# Estimates from a network trained on simulations for real and hypothetical materials (not first-principles results)

formula & symmetry & method & effective mass (holes) [m0] \\
\hline
Cu3Ti12Mg3Li4O32 & I41md & ML-r2SCAN & 14.1 \\